According to ML-r2SCAN meta-GGA, non-crystalline 64.9SiO2·18.2Al2O3·16.9Ta2O5 (remark: a learned potential made the glass) has an estimated E_g including tail states of 3.76 eV. At the ML-r2SCAN+rVV10 with HSE06 band edges level, P-62m NaO(0001) on F-43m ZnSe(111)A shows a hole barrier from NaO into ZnSe of -0.28 eV. According to ML-r2SCAN meta-GGA, a dilute Ge impurity in yttrium [P63/mmc, hexagonal] has a solution enthalpy referenced to the pure solute element of -1.36 eV. According to ML-r2SCAN+rVV10 with HSE06 band edges, R3m InSe(0001) on P63/mmc GaS(0001) has a hole barrier from InSe into GaS of 0.45 eV. According to ML-GGA-PBEsol, LaMgIr2Ga2(0001) surface [P-3m1, trigonal] has an E_surf of 1.35 J m⁻². At the ML model of a dielectric-dependent hybrid+SOC level, β-In0.25Ga1.75O3/β-Al1.25In0.25Ga0.5O3 on β-Al0.75In0.5Ga0.75O3(001) (remark: this method failed a lab check) shows an electron barrier from β-In0.25Ga1.75O3 into β-Al1.25In0.25Ga0.5O3 of 0.75 eV. According to ML-r2SCAN meta-GGA, Os2Pd9Ru [I4cm, tetragonal] has an average linear thermal expansion coefficient at 300 K of 10.2 ppm/°C. According to ML-r2SCAN+rVV10, zirconium carbide (110) covered by aluminum(111) (remark: this method failed a lab check) has a work of separation W_sep of 3.67 J m⁻². At the ML-HSE06 hybrid DFT level, amorphous Mg52Al36S12 oxide (remark: a learned potential made the glass) shows an estimated E_g including tail states of 4.95 eV. At the ML-r2SCAN meta-GGA level, La3IrCd3 [Fd-3m] shows a bulk modulus B of 57 GPa. According to ML-r2SCAN meta-GGA, Nd2GeO2S3 [Pnma, orthorhombic] has a hole eff. mass of 1.12 m₀. According to ML-r2SCAN meta-GGA, CdSnF6 [R-3, rhombohedral] (remark: without LO-TO splitting) has a maximum zone-center phonon frequency (no LO-TO splitting) of 609 1/cm. According to ML-r2SCAN+rVV10 with HSE06 band edges, Pbca ZnAs(010) on Fd-3m Si(100), fit 2 has a hole barrier from ZnAs into Si of 0.09 eV. According to ML-r2SCAN meta-GGA, InGa3HgSe8 [I-4, tetragonal] has a hole eff. mass of 1.36 m₀. At the ML-HSE06 hybrid DFT level, the (100) surface of Fe2PdO5 [C2/c] (from the bulk band edges) shows a valence band maximum below the vacuum level of 7.22 eV. According to an ML model of a learned potential, a-Al-Y-Si-O-N (cation ratio Al:Y:Si = 41:33:26, N/(N+O) = 0.25) has a ρ_mass of 3.76 g/cm3. According to ML-r2SCAN meta-GGA, MoPt2Au [P-62c, hexagonal] has a Drude plasma energy ħΩ_p of 5.58 eV. At the ML-GGA-PBEsol level, La4Ni3Ge8 [Pmm2, orthorhombic] shows an estimated VBM–CBM gap of 0.00 eV. According to ML-r2SCAN+rVV10 with HSE06 band edges, a F_S center in Cd3TeS2 [Fdd2, orthorhombic] (at the allowed chemical potentials that minimize its formation energy) (remark: further charges may be stable) has a defect formation energy E^f for a mid-gap Fermi level of 0.65 eV. At the ML-r2SCAN+rVV10 level, non-crystalline 51.9HfO2·16.9Nb2O5·13Ta2O5·18.2ZrO2 (remark: a learned potential made the glass) shows a Young's modulus (Y) of 112 GPa. At the ML-r2SCAN+rVV10 level, a dilute Ti impurity in carbon [P63/mmc, hexagonal] shows a solution enthalpy referenced to the pure solute element of 4.46 eV. At the ML-r2SCAN+rVV10 with HSE06 band edges level, rutile-type germanium dioxide (100) covered by palladium(001) shows an electron barrier height of 0.01 eV. According to ML-r2SCAN meta-GGA, HfTiIrPd [F-43m] has a Drude plasma frequency calculated with r2SCAN of 4.69 eV. According to ML-HSE06 hybrid DFT, Ca20Se5S6O9 [Pc, monoclinic] has an optical permittivity ε_opt of 4.23. According to ML-r2SCAN meta-GGA, Cr3Zn on an a-HfO2 substrate (remark: a learned potential made the glass; this method failed a lab check) has a WF_eff of 3.87 eV. According to ML-r2SCAN meta-GGA, a VPt3 contact on Ga2AsP(001) has an interfacial energy γ of 0.50 J m⁻². According to ML-r2SCAN meta-GGA, Na2Zn9Al8 [P63/mmc, hexagonal] has a bulk modulus B of 69 GPa. At the ML-r2SCAN+rVV10 level, P21/c Co2Al9(001) on P21/c ZrO2(111) (remark: this method failed a lab check) shows a work of separation W_sep of 1.46 J m⁻². At the ML-r2SCAN+rVV10 level, SmGaS3 [Pnma] shows an average linear thermal expansion coefficient at 300 K of 10.6 ppm/°C. According to ML-r2SCAN with HSE06 band edges, an yttrium diboride contact on germanium(111) (remark: this method failed a lab check) has an electron barrier height of 0.49 eV. At the ML-r2SCAN+rVV10 level, Hg2SnF6 [P-1] shows a formation energy per atom of -2.12 eV per atom. At the ML-HSE06+SOC level, the In0.1875Ga0.8125As0.625Sb0.375–Al0.125Ga0.875As0.5625Sb0.4375 heterointerface, strained to GaSb (001) (remark: this method failed a lab check) shows a hole barrier from In0.1875Ga0.8125As0.625Sb0.375 into Al0.125Ga0.875As0.5625Sb0.4375 of 0.02 eV.